Estimated by a model fitted to DFT

{"compound": "Ni3Se2(10-11) grown on Au(111)", "method": "ML-r²SCAN+rVV10", "work of separation [J/m²]": 1.3}
{"compound": "TiC(100) grown on cubic ZnS(100)", "method": "ML-r²SCAN+rVV10", "remark": "this method failed a lab check: work of separation", "work of separation [J/m²]": 0.7}
{"compound": "ThNi2(10-10) grown on Nb3Sn(110)", "method": "ML-r²SCAN+rVV10", "work of separation [J/m²]": 5.2}
{"compound": "FeSn(20-21) grown on Tl(10-10)", "method": "ML-r²SCAN+rVV10", "work of separation [J/m²]": 1.1}
{"compound": "Ta(100) grown on GaSe(0001) [P6_3/mmc]", "method": "ML-r²SCAN+rVV10", "remark": "this method failed a lab check: work of separation", "work of separation [J/m²]": 2.1}
{"compound": "Nb2Se(001) grown on Th(110)", "method": "ML-r²SCAN+rVV10", "work of separation [J/m²]": 1.8}
{"compound": "Co2MnSn(100) grown on ZrGe2(010)", "method": "ML-r²SCAN+rVV10", "work of separation [J/m²]": 3.8}
{"compound": "tetragonal MoO2(100) grown on Zr5Si3(10-10)", "method": "ML-r²SCAN+rVV10", "work of separation [J/m²]": 3.1}
{"compound": "Fm-3m VN(100) on R-3m PdCoO2(0001)", "method": "ML-r²SCAN+rVV10", "work of separation [J/m²]": 3.2}
{"compound": "Ga(010) on Sr2TiO4(001) (K2NiF4 structure)", "method": "ML-r²SCAN+rVV10", "remark": "this method failed a lab check: a work of adhesion's change between two substrates", "work of separation [J/m²]": 0.8}
{"compound": "Re(10-10) grown on KNdS2(10-14)", "method": "ML-r²SCAN+rVV10", "remark": "this method failed a lab check: work of separation", "work of separation [J/m²]": 1.7}
{"compound": "InGaP2(001) [zincblende (100)] grown on CaGeN2(001)", "method": "ML-r²SCAN+rVV10", "work of separation [J/m²]": 1.9}